| formula | symmetry | functional | shear modulus [GPa] |
|---|---|---|---|
| CaCoSiO4 | Pnma, #62 | ML-r²SCAN+U | 55 |
| Y2Rh6Zr | Fm-3m | ML-r2SCAN meta-GGA | 69 |
| Y9Mg3C2 | P-3m1, #164 | ML-r2SCAN meta-GGA | 32 |
| Sm11Zn8Hg9Ir2Rh5 | R3m, #160 | ML-r2SCAN meta-GGA | 30 |
| CoSc2VN4 | P1, #1 | ML-r2SCAN meta-GGA | 115 |
| InRh2Pt | P4/mmm, #123 | ML-r2SCAN meta-GGA | 86 |
| CsCo4As4 | R-3, #148 | ML-r2SCAN meta-GGA | 31 |
| Sc3PtC | Imma, #74 | ML-r2SCAN meta-GGA | 55 |
| Sr2BiScO6 | Fm-3m | ML-r2SCAN meta-GGA | 83 |
| Y2ZnCo2Ge4Os3 | P42/nnm, #134 | ML-r2SCAN meta-GGA | 74 |
| TaSn15Ge2Te17 | R3m, #160 | ML-r²SCAN+rVV10 | 22 |
| K2LiIrF6 | Fm-3m | ML-r2SCAN meta-GGA | 28 |